# Approximate values from a learned model for real and hypothetical materials (not first-principles results)

At the ML-HSE06 + SOC level, Al0.25Ga0.75As0.3125P0.6875/Si0.875Ge0.125 on Si(001) (remark: this method failed a lab check) shows a valence-band edge of Al0.25Ga0.75As0.3125P0.6875 above that of Si0.875Ge0.125 of -0.14 eV.

At the ML-HSE06 + SOC level, the In0.5Ga0.5P/In0.6875Ga0.3125As0.1875P0.8125 interface (substrate: InP(110)) (remark: this method failed a lab check) shows a valence-band edge of In0.5Ga0.5P above that of In0.6875Ga0.3125As0.1875P0.8125 of -0.01 eV.

According to ML-HSE06 + SOC, Al0.25Ga0.75N/In0.125Al0.25Ga0.625N on Al0.5625Ga0.4375N(0001) (remark: this method failed a lab check) has a valence-band edge of Al0.25Ga0.75N above that of In0.125Al0.25Ga0.625N of -0.22 eV.

According to ML-HSE06 + SOC, GaAs0.375P0.625/In0.0625Al0.125Ga0.8125As on AlAs(001) (remark: this method failed a lab check) has a valence-band edge of GaAs0.375P0.625 above that of In0.0625Al0.125Ga0.8125As of -0.10 eV.

At the ML-HSE06 + SOC level, the Al0.0625Ga0.9375P/In0.125Ga0.875As0.8125P0.1875 interface (substrate: Al0.0625Ga0.9375As(001)) (remark: this method failed a lab check) shows a valence-band edge of Al0.0625Ga0.9375P above that of In0.125Ga0.875As0.8125P0.1875 of -0.27 eV.

At the ML-HSE06 + SOC level, the In0.25Ga0.75As/Al0.25Ga0.75As0.8125Sb0.1875 interface (substrate: GaAs(001)) (remark: this method failed a lab check) shows a valence-band edge of In0.25Ga0.75As above that of Al0.25Ga0.75As0.8125Sb0.1875 of -0.07 eV.

According to ML-HSE06 + SOC, Si0.6875Ge0.3125/Si0.3125Ge0.6875 on Si0.25Ge0.75(001) (remark: this method failed a lab check) has a valence-band edge of Si0.6875Ge0.3125 above that of Si0.3125Ge0.6875 of -0.20 eV.

According to ML-HSE06 + SOC, the Al0.5625Ga0.4375Sb/CdSe interface (substrate: GaSb(110)) (remark: this method failed a lab check) has a valence-band edge of Al0.5625Ga0.4375Sb above that of CdSe of 1.35 eV.